Machine-learning estimates, not calculations

## 4H-SiC (space group P6$_{3}$mc), vanadium diffusing interstitially, charge state +2
ML-predicted r2SCAN results
migration barrier: 3.09 eV

## polar orthorhombic HfO2 (space group Pca21), Ti_Hf substitution next to a lithium atom at an interstitial site
ML-estimated HSE06 results
charge-conserving binding energy for Ti_Hf(-2) + Li_i(-1) → Ti_Hf–Li_i(-3): 0.11 eV

## diamond cubic Si (space group Fd-3m), nearest-neighbour pair of the P_Si substitutional defect and the Co interstitial
estimated HSE06 results
remark: shallow levels aren't counted
+1/0 charge-state transition energy above the VBM: 0.85 eV

## C (space group Fd-3m), B on C's site next to vanadium (V, which isn't a vacancy) on C's site
ML-estimated HSE06 results
binding energy of the complex (positive if bound) for (B_C–vanadium_C)• formed from B_C′ + vanadium_C• + h⁺: 1.79 eV

## rhombohedral YOF, 0 state of Si_int
ML-predicted r2SCAN results
migration barrier: 1.49 eV

## rhombohedral LaAlO3 (space group R-3c), first-neighbour pair formed by Ba on the Al sublattice and a single Hf atom replacing Al
surrogate HSE06 results
remark: shallow levels aren't counted
transition level above valence band (+3/+2): 0.09 eV

## Hf0.5Zr0.5O2 in hafnia's polar orthorhombic form, with Hf and Zr in alternate (001) planes, 1NN complex of one Ga atom in place of a host Zr atom with a single Re atom replacing Hf
ML-estimated HSE06 results
E_B (neutral): 3.16 eV

## α-quartz GeO2 (space group P3121), Y occupying one Ge site adjacent to one Mg atom in place of a host Ge atom
ML-estimated HSE06 results
remark: shallow levels aren't counted
ε(0/-1) − E_V: 2.35 eV

## wurtzite AlN, nearest-neighbor pair of a Fe_i interstitial and tantalum at an aluminum site
surrogate HSE06 results
remark: shallow levels aren't counted
+4/+3 charge-state transition energy above the VBM: 0.38 eV

## InGaZnO4 (space group P2/m), Ag on Zn's site next to Zn on Ga's site, an ordered alloy
ML-estimated HSE06 results
energy gain upon Ag_Zn(0) + Zn_Ga(0) → Ag_Zn–Zn_Ga(0): 0.26 eV

## NiSi2 (space group Fm-3m), vacancy-mediated manganese diffusion, fluorite-type, on Si's site, paired with a vacancy of Si
ML-predicted r2SCAN results
long-range migration barrier: 1.79 eV

## wurtzite ZnO, one Sn atom in place of a host Zn atom and La at a site normally held by Zn on neighbouring sites
ML-predicted HSE06 results
remark: shallow levels aren't counted
energy of the +2/+1 transition below the conduction band bottom: 0.47 eV